Machine-learning estimates, not calculations

* Fm-3m ScSe(100) on I4/mmm MoSi2(110): ML-r²SCAN+rVV10 separation work 2 J/m^2
* RuB2(100) [Pmmn]/CuBSe2(103) [I-42d] interface: ML-r²SCAN+rVV10 (remark: this method failed a lab check: work of separation) separation work 1.5 J/m^2
* TaSe3(001) [P2_1/m]/KBr(100) [Fm-3m] interface: ML-r²SCAN+rVV10 (remark: this method failed a lab check: work of separation) separation work 0.2 J/m^2
* P4/nmm LaSF(001) on P63/mmc YSF(0001): ML-r²SCAN+rVV10 separation work 0.8 J/m^2